Machine-learning estimates, not calculations

With ML-estimated r2SCAN, we obtain for P_O bound to a nearest-neighbour O vacancy in the +1 charge state in Al2O3 (corundum) a long-range migration barrier of 2.7 eV.